Machine-learning estimates, not calculations

According to ML-HSE06, a S_C substitution beside Co at a C site in 4H-SiC has a binding energy at E_F = mid-gap of 0.8 eV. According to ML-predicted HSE06, a Fe_Hf substitution paired with the O vacancy in monoclinic HfO2 has an energy lowering upon pairing, Fe_Hf(-2) + v_O(-1) → Fe_Hf–v_O(-3) of 0.33 eV.